Learned estimates of DFT results (not first-principles results):

| Crystal | Space group | Case | Method | Remark | Result |
|---|---|---|---|---|---|
| KNb0.5Sb0.5O3/BiYO3, pseudomorphic on BaTiO3(001) | - | - | an ML model of a dielectric-dependent hybrid+SOC | this method failed a lab check | barrier height for holes going from KNb0.5Sb0.5O3 to BiYO3 -1.4 eV |
| ScSrO2 | Pmn2_1, orthorhombic | (210) surface plane | ML-r2SCAN | - | surface formation energy 0.8 J m⁻² |
| Cu2Al2Se3S | C2 | N on S's site | ML-r2SCAN with HSE06 band edges | further charges may be stable | E(0/-) - E_VBM 0.5 eV |
| BePd contact to silicon(001) | - | - | ML-r2SCAN | - | interface energy E_int 0.6 J m⁻² |
| a-Si26La12.8O41N20.2 | - | - | ML-r2SCAN | a learned potential made the glass | predicted electronic gap counting tail states 3.3 eV |
| MgB2Se4 | P2/m, monoclinic | - | ML-r2SCAN+rVV10 | - | E_form -0.5 eV per atom |
| Zr6Zn5InNi10 | P4/mmm | - | ML-r2SCAN | - | predicted electronic band gap 0.0 eV |
| Cs6Ge9Sb3Te6As2 | P4/mmm, tetragonal | - | ML-r2SCAN+rVV10 | - | shear modulus 14 GPa |
| Hf2Ni contact to beryllium telluride (001) | - | - | ML-r2SCAN with HSE06 band edges | this method failed a lab check | n-SBH 1.7 eV |
| W3VNb4C4Se8 | R3, rhombohedral | (01-12) surface plane | ML-RPBE | - | RPBE-calculated hydrogen adsorption energy ΔE_H* -0.4 eV |
| single-layer molybdenum ditelluride/zinc(10-10) interface | - | - | ML-r2SCAN+rVV10 | - | rigid work of separation 0.4 J m⁻² |
| TlGdOSe | P4/nmm | - | ML-r2SCAN and r2SCAN+rVV10 | - | static ε_r 28 |
| wolframite-type gallium niobate | - | (111) surface plane, from the bulk band edges | ML-HSE06 | - | ionization potential (IP) 8.5 eV |
| silica(001) (α-cristobalite structure)/aluminum(001) interface | - | - | ML-r2SCAN+rVV10 with HSE06 band edges | - | n-SBH 2.8 eV |
| cubic ScNiSb(110)/cubic gallium nitride (110) | - | - | ML-r2SCAN+rVV10 | this method failed a lab check | ideal work of separation (W_sep) 2.0 J m⁻² |
| tantalum pentoxide (111) (B-type pentoxide structure)/iridium(111) interface | - | - | ML-r2SCAN+rVV10 with HSE06 band edges | - | n-SBH 1.6 eV |